Throughout this document, values are a machine-learned model's estimates of what the named functional would produce, not calculations or measurements. Some random noise has been added.

At the ML-predicted HSE06 level, the neutral-state binding energy for a defect pair in bulk hexagonal BN with Cl on the N sublattice next to substitutional Mg on the B site is 7.2 eV.
[ML-predicted HSE06] The pairwise binding energy for a substitutional Sc atom paired with Mg at a site normally held by C at nearest-neighbour distance in C (Fd-3m) (remark: all defects neutral) is about 5.14 eV.
The value we adopt for the ML-predicted HSE06 neutral-pair binding energy (positive when the pair is more stable than its separate neutral parts) of the nearest-neighbour pair of the Mn interstitial and substitutional Bi on the O site in Ga2O3 (C2/m) is 1.8 eV.
Q: What is the ML-predicted HSE06 pair dissociation energy (energy needed to split the neutral pair into isolated neutral defects) for the Mo vacancy and an extra B atom on the monolayer on neighbouring sites in monolayer MoSe2? A: 3.7 eV.
For a system consisting of Si substituting for Zn adjacent to Fe on the In sublattice in crystalline InGaZnO4, with Ga and Zn ordered in rows, the ML-predicted HSE06 pair dissociation energy (energy needed to split the neutral pair into isolated neutral defects) is 1.0 eV.
Method: ML-predicted HSE06; property: pair binding strength (energy by which the neutral pair lies below its separate neutral constituents); structure: the nearest-neighbour pair of the Zn-on-Zr substitution and Si occupying one Zr site in HfZrO4; value: 0.7 eV.
The predicted defect-pair binding energy (all species neutral, positive for attraction) for Re on the La sublattice with one P atom in place of a host O atom as its nearest neighbour in La2O3 (P-3m1), using ML-predicted HSE06, is 1.79 eV.
If you need the binding energy (cost of moving the two defects far apart, all species neutral) for SnO2 (P42/mnm) with the S_i defect sitting right next to Fe at an interstitial site, ML-predicted HSE06 gives 2.0 eV.
In the case of one As atom in place of a host O atom immediately neighbouring interstitial Fe in monoclinic HfO2 (remark: all defects neutral), the binding energy from ML-predicted HSE06 is 3.3 eV.
Our ML-predicted HSE06 estimate of the neutral-state binding energy for a pair of adjacent defects in GaP (F-43m) comprising an extra Zr atom between lattice sites and an extra Cl atom between lattice sites is 1.83 eV.
System: the nearest-neighbour configuration of interstitial Ti and Cl on the C sublattice in 4H-SiC; functional: ML-predicted HSE06; neutral-state binding energy: about 1.1 eV.
